Machine-learning estimates, not calculations

Task: estimate the ML-estimated HSE06 result for As on the O site next to Cl on the O site in beta-Ga₂O₃ (C2/m, #12) (remark: shallow levels aren't counted).
Answer: transition level above valence band (+2/+1) 2.14 eV

Q: What does surrogate HSE06 give for As on the O site next to P on the Ge site in quartz-type GeO₂ (remark: shallow levels aren't counted)?
A: The transition level above valence band (+4/+3) is 0.52 eV.

Q: What does surrogate HSE06 give for Hf on the La site next to Lu on the Al site in rhombohedral perovskite AlLaO₃?
A: The binding energy (positive if they attract) (between neutral defects) is 0.35 eV.

Q: What does estimated HSE06 give for Ge on the Si site next to Pt on the Si site in 4H-SiC (remark: shallow levels aren't counted)?
A: The transition level above valence band (0/-1) is 1.46 eV.

Task: estimate the estimated HSE06 result for a Ga substitutional next to a P substitutional in cubic diamond (C).
Answer: binding energy (positive if they attract) (Ga_C(+1) + P_C(+1) → Ga_C–P_C(+2)) -0.65 eV

Task: estimate the surrogate HSE06 result for Ba on the Hf site next to a Hf monovacancy in m-HfO₂.
Answer: binding energy (positive if they attract) (Fermi level at the host's own trapped hole's level) 1.41 eV

Task: estimate the ML-predicted HSE06 result for O on the N site next to Li at an interstitial site in hexagonal BN (remark: shallow levels aren't counted).
Answer: transition level above valence band (0/-1) 5.52 eV

Q: What does ML-predicted HSE06 give for Al on Sr's site next to Ga on Sr's site in tetragonal SrTiO3 (I4/mcm)?
A: The binding energy (positive if they attract) (Al_Sr(0) + Ga_Sr(-1) → Al_Sr–Ga_Sr(-1)) is 0.12 eV.

Q: What does ML-HSE06 give for Ge on the Al site next to Na on the Al site in AlN (remark: shallow levels aren't counted)?
A: The transition level below conduction band (+2/+1) is 5.57 eV.

Q: What does estimated HSE06 give for Al on the Zn site next to Sr on the In site in ZnGaInO₄ (P2/m, #10) (ordered alloy structure)?
A: The binding energy (positive if they attract) (Al_Zn(+1) + Sr_In(-1) → Al_Zn–Sr_In(0)) is 0.37 eV.

Q: What does estimated HSE06 give for Mn on the Ga site next to Mn on the Ga site in GaN?
A: The binding energy (positive if they attract) (Mn_Ga(-1) + Mn_Ga(0) → Mn_Ga–Mn_Ga(-1)) is 0.46 eV.

Q: What does ML-predicted HSE06 give for Fe at an interstitial site next to Na at an interstitial site in alpha-Al₂O₃?
A: The binding energy (positive if they attract) (Fe_i(0) + Na_i(+1) → Fe_i–Na_i(+1)) is 0.34 eV.

Task: estimate the ML-estimated HSE06 result for a Pd substitutional next to N at an interstitial site in Si (remark: shallow levels aren't counted).
Answer: transition level above valence band (0/-1) 0.75 eV

Task: estimate the surrogate r²SCAN result for vacancy-assisted diffusion of substitutional Br on O sites in SnO₂ (P4₂/mnm, #136) (rutile, q = +1).
Answer: migration barrier 3.01 eV

Q: What does estimated HSE06 give for Co interstitial migration in TiO₂ (P4₂/mnm, #136) (rutile, q = 0)?
A: The migration barrier is 0.74 eV.

Task: estimate the ML-estimated HSE06 result for Al on the Si site next to a Ge monovacancy in zincblende SiGe (ordered alloy structure).
Answer: binding energy (positive if they attract) (between neutral defects) 0.97 eV

Q: What does surrogate HSE06 give for Cl on F's site next to Hf on Ca's site in CaF2 (Fm-3m)?
A: The binding energy (positive if they attract) (Cl_F(0) + Hf_Ca(+1) → Cl_F–Hf_Ca(+1)) is 0.58 eV.

Task: estimate the ML-predicted HSE06 result for Ga migration by the interstitial mechanism in BeO (P63mc) (wurtzite, charge +3).
Answer: migration barrier 1.54 eV

Task: estimate the surrogate r²SCAN result for vacancy-assisted diffusion of substitutional Mg on Si sites in CoSi₂ (Fm-3m, #225) (fluorite-type).
Answer: migration barrier 2.05 eV

Q: What does ML-HSE06 give for W on Hf's site next to interstitial Cr in HfZrO4 (Pc) (an ordered alloy)?
A: The binding energy (positive if they attract) (Fermi level at the host's own trapped hole's level) is -1.24 eV.

Q: What does ML-HSE06 give for Ge on the W site next to Y on the W site in 2H-WS₂?
A: The binding energy (positive if they attract) (Ge_W(-1) + Y_W(-1) → Ge_W–Y_W(-2)) is 0.01 eV.

Q: What does ML-predicted HSE06 give for Li on Zn's site next to Lu on Zn's site in wurtzite ZnO (P63mc)?
A: The binding energy (positive if they attract) (Li_Zn(-1) + Lu_Zn(+1) → Li_Zn–Lu_Zn(0)) is 0.6 eV.

Q: What does estimated HSE06 give for In on Zr's site next to interstitial vanadium (V, which isn't a vacancy) in monoclinic ZrO2 (P21/c)?
A: The binding energy (positive if they attract) (between neutral defects) is 3.96 eV.

Q: What does estimated r²SCAN give for Co interstitial migration in ZnTe (q = 0)?
A: The migration barrier is 0.34 eV.

Task: estimate the ML-HSE06 result for Zr on the Si site next to O at an interstitial site in beta-Si₃N₄ (P6₃/m, #176) (remark: shallow levels aren't counted).
Answer: transition level above valence band (0/-2) 2.33 eV

Q: What does surrogate HSE06 give for In on the Sn site next to Si on the O site in tetragonal SnO (remark: shallow levels aren't counted)?
A: The transition level above valence band (+3/-1) is 0.58 eV.

Task: estimate the ML-HSE06 result for Be on In's site next to Zr on In's site in bixbyite In2O3 (Ia-3) (remark: shallow levels aren't counted).
Answer: transition level above valence band (+2/+1) 0.59 eV

Q: What does estimated HSE06 give for P on the Si site next to Te on the O site in α-quartz SiO₂ (P3₂21, #154) (remark: shallow levels aren't counted)?
A: The transition level above valence band (+1/-1) is 5.43 eV.

Q: What does ML-predicted HSE06 give for Ge on the Mg site next to F at an interstitial site in MgO?
A: The binding energy (positive if they attract) (Ge_Mg(0) + F_i(-1) → Ge_Mg–F_i(-1)) is 0.4 eV.

Task: estimate the ML-estimated HSE06 result for C on the La site next to Sn on the La site in hexagonal La₂O₃ (remark: shallow levels aren't counted).
Answer: transition level above valence band (+3/+2) 0.58 eV

Q: What does ML-r²SCAN give for vacancy-assisted diffusion of substitutional Y on Si sites in NiSi (Pnma, #62) (orthorhombic)?
A: The migration barrier is 2.15 eV.

Q: What does estimated HSE06 give for O on S's site next to interstitial Mn in 2H-MoS2 (P63/mmc)?
A: The binding energy (positive if they attract) (O_S(0) + Mn_i(+1) → O_S–Mn_i(+1)) is 0.16 eV.